| Compound | Symmetry | Case | Theory | Remark | Result |
|---|---|---|---|---|---|
| rhombohedral Ca<sub>12</sub>LaY<sub>3</sub>Rh<sub>4</sub>O<sub>24</sub> | R-3c, No. 167 | V<sub>Y</sub><sup>0</sup> center, Y-rich | ML-r2SCAN meta-GGA | - | change of net moment 2.23 μB |
| trigonal NaPbYCl<sub>6</sub> | P-31c, No. 163 | - | ML-r2SCAN+rVV10 | - | cohesive energy with spin-orbit coupling 3.77 eV/atom |
| rhombohedral La<sub>3</sub>TeO<sub>6</sub> | R-3, No. 148 | at 300 K | ML-r2SCAN meta-GGA | - | lattice thermal conductivity (c) 3.28 W/(m K) |
| BaSrGeO2F2 | P-1 | - | ML-r2SCAN meta-GGA | - | elastic constant (C13) 32 GPa |
| rhombohedral Ag<sub>3</sub>NSeO<sub>3</sub> | R3c, No. 161 | C<sub>N</sub> center | ML-r2SCAN with HSE06 band edges | further charges may be stable | transition level below conduction band (0/-1) 0.61 eV |
| tetragonal K<sub>2</sub>CuF<sub>4</sub> | I4/mmm, No. 139 | - | ML-r2SCAN meta-GGA | - | magnon bandwidth 177 meV |
| rhombohedral LiBa<sub>3</sub>SbO<sub>6</sub> | R-3c, No. 167 | - | ML-r2SCAN with spin–orbit coupling | - | conduction spin splitting 0.0 meV |
| monoclinic Nb<sub>2</sub>HfAg | C2/m, No. 12 | - | ML-r2SCAN meta-GGA | - | interband ε2 (1 eV) 49.1 |
| Ba9Sn3N2 | P-3m1 | - | ML-r2SCAN meta-GGA | - | elastic constant (C13) 14 GPa |
| PdAl2Au4 | Cmmm | - | ML-r2SCAN meta-GGA | - | plasmonic quality −ε1/ε2 at 633 nm 0.83 |
| MnCrZrO5 | Pbam | - | ML-r2SCAN+U | - | lead of parallel spins over the best other order -13 meV per magnetic atom |
| Ba6In5N | R-3c | - | ML-r2SCAN meta-GGA | - | interband ε2 (0.75 eV) 16.2 |